Task: estimate the ML-r2SCAN+rVV10 with HSE06 band edges result for the cubic K2Se(111)/cubic GaAs(110) heterojunction, lattice match 3.
Answer: conduction offset (film less substrate) 2.18 eV

Q: What does ML-r2SCAN+rVV10 with HSE06 band edges give for the orthorhombic Ag2BaSnS4(001)/cubic ScN(100) heterojunction?
A: The conduction offset (film less substrate) is 0.17 eV.

Task: estimate the ML-r2SCAN+rVV10 with HSE06 band edges result for the B1 LiF(100)/orthorhombic SrHfO3(010) heterojunction, lattice match 2.
Answer: conduction offset (film less substrate) 3.09 eV

Q: What does ML-r2SCAN+rVV10 with HSE06 band edges give for the cubic ScN(100)/tetragonal CuAlS2(110) heterojunction?
A: The conduction offset (film less substrate) is -1.92 eV.